Read every value below as a machine-learned estimate of what the stated method would give, not as a calculation or measurement. Some random noise has been added.

Checked the ML-HSE06 hybrid DFT interstitial trapping energy (energy before capture minus energy after, neutral charge states throughout) for the P4V complex in Ge after capturing the Ti_i defect and got about 3.02 eV.
Checked the ML-HSE06 hybrid DFT binding energy Eb (neutral pair from neutral constituents, isolated defects minus complex) for the (Al_Si–Li_i) defect complex in zinc-blende Si0.5Ge0.5 (alloy with ordered site occupancy) and got 1.73 eV.
In the case of Cu$_{Si}$–Fe$_{i}$ in silicon (Si), the binding energy (positive if they attract) (between neutral defects) from ML-HSE06 hybrid DFT is about 1.77 eV.
Using ML-HSE06 hybrid DFT, we find that the association energy (neutral defects, > 0 is attractive) for a complex of a lanthanum substitutional on germanium and a lanthanum substitutional on germanium in zinc blende Si0.5Ge0.5 (F-43m, an ordered alloy) is about 0.9 eV.
For Cr on Si's site next to Cu on Si's site in zinc-blende SiGe (F-43m, an ordered alloy), the ML-HSE06 hybrid DFT binding energy for neutral pair from neutral constituents (positive if bound) is about 0.6 eV.
In the ML-HSE06 hybrid DFT description of the vacancy-dopant cluster B2V in diamond cubic Si (Fd-3m) after capturing an extra niobium atom between lattice sites (remark: all defects neutral), the binding energy of the added interstitial is 3.7 eV.
Method: ML-HSE06 hybrid DFT; property: binding energy (positive if they attract) (between neutral defects); structure: the Ag(Ge)–W(i) complex in zinc-blende Si0.5Ge0.5 (F-43m, No. 216, ordered mixed crystal); value: 1.5 eV.
We report the ML-HSE06 hybrid DFT complex binding energy for neutral defects (> 0 is attractive) for Mn on Si's site next to vanadium on Ge's site in zinc-blende SiGe (F-43m, an ordered alloy) as 2.96 eV.
[ML-HSE06 hybrid DFT] The interstitial trapping energy for the vanadium interstitial attached to a complex of one vacancy and four As on adjoining lattice sites in diamond-cubic germanium (Fd3̄m) (remark: all defects neutral) is about 2.3 eV.
Property: incremental interstitial binding energy; system: the defect in α-Ge made by adding an interstitial fluorine atom to the vacancy-centred SeV cluster (remark: all defects neutral); ML-HSE06 hybrid DFT value: about 1.4 eV.
This section concerns a complex of substitutional vanadium and substitutional P in Si, whose binding energy E_b (neutral pair from neutral constituents, energy cost of separating the pair) in ML-HSE06 hybrid DFT is 1.5 eV.
Going by ML-HSE06 hybrid DFT, the E_bind for neutral pair from neutral constituents (positive = bound) for the (Cu_i–As_Si) defect complex in diamond cubic Si should be 0.2 eV.
The ML-HSE06 hybrid DFT result for the sequential binding energy (energy with which the preformed neutral cluster holds one further neutral interstitial) of the palladium interstitial added to a cluster of one Ga substituted next to a vacancy in diamond cubic Si (Fd-3m) is about 4.07 eV.
The predicted trapping energy (energy released when the neutral cluster binds one more neutral interstitial) for an interstitial platinum atom held at a cluster of four Mg substituted next to a vacancy in diamond-cubic Ge (Fd-3m), using ML-HSE06 hybrid DFT, is 3.39 eV.
Note that the ML-HSE06 hybrid DFT total binding energy (energy released on assembling the neutral cluster from isolated neutral defects) for a vacancy with two Sb and one S on neighbouring lattice sites in diamond-cubic Ge (Fd-3m) is about 5.21 eV.
The incremental interstitial binding energy for diamond-cubic Ge (Fd-3m, #227) containing an interstitial carbon atom attached to the N3V cluster (remark: all defects neutral), according to ML-HSE06 hybrid DFT, is 3.7 eV.
